Values estimated by a neural network for possibly hypothetical materials (not first-principles results):

formula, method, remark, mean coordination number
amorphous Fe73B18W9, ML-DFT-r2SCAN, a learned potential made the glass, 12
"amorphous germanium-tellurium-selenium-sulfur (32 at.% Ge, 28 at.% Te, 20 at.% Se and 20 at.% S)", ML-r2SCAN+rVV10, a learned potential made the glass, 3
"amorphous silver-arsenic-selenium (29 at.% Ag, 42 at.% As and 29 at.% Se)", ML-r2SCAN+rVV10, a learned potential made the glass, 4
amorphous P77B16Zr7, ML-DFT-r2SCAN, a learned potential made the glass, 5
"amorphous silver-selenium-sulfur (16 at.% Ag, 51 at.% Se and 33 at.% S)", ML-r2SCAN+rVV10, a learned potential made the glass, 3
amorphous Ti7Te75Se18, ML-r2SCAN+rVV10, a learned potential made the glass, 2
"amorphous strontium-germanium-tellurium-selenium (10 at.% Sr, 3 at.% Ge, 14 at.% Te and 73 at.% Se)", ML-r2SCAN+rVV10, a learned potential made the glass, 3
"amorphous arsenic-phosphorus-tellurium (50 at.% As, 9 at.% P and 41 at.% Te)", ML-r2SCAN+rVV10, a learned potential made the glass, 3